ML-r2SCAN+rVV10 with HSE06 band edges gives a PbSe(110) (Fm-3m)/Bi12SnO20(110) (I23) heterostructure a valence band offset Ev(PbSe) − Ev(Bi12SnO20) of 2.0 eV.
ML-r2SCAN predicts that MgPu3Ca2O9 (P-1, No. 2) has an electron effective mass of 12 m_0.
ML-RPBE gives the (100) surface of Ti2NbSi2 (P4/mbm) a *CO adsorption energy ΔE from RPBE of -2.5 eV.
ML-r2SCAN+U gives In2PO4 (Pma2) a modulus of rigidity of 15 GPa.
ML-r2SCAN predicts that TbHf5AlCd2 (Cmmm) has an electrical resistivity at 300 K of 63 μΩ-cm.
ML-r2SCAN gives WLiAsO6 (P42nm, No. 102) a hole effective mass of 2.3 m_0.
ML-r2SCAN+U predicts that Ni2Tl2Pu2Na2F17 (P-31c, No. 163) has an electron effective mass of 40 m_0.
ML-r2SCAN+rVV10 predicts that the Nb(110)/CdF2(111) interface (remark: this method failed a lab check) has a work of separation of 1.7 J/m^2.
ML-r2SCAN predicts that beryllium aluminate (BeAl2O4) (P21/m, No. 11) has a static dielectric constant ε0 of 8.
ML-HSE06 predicts that C5H7ClY2 (P212121) has a predicted energy band gap of 4.1 eV.
ML-r2SCAN+rVV10 gives amorphous Si29.7Ba11.4Al2.6O19.7N36.6 (remark: a learned potential made the glass) a mass density (ρ) of 3.8 g/cc.
ML-r2SCAN predicts that the (110) Ag4Cs7 surface (C2/m, No. 12) has a vacuum work function of 1.8 eV.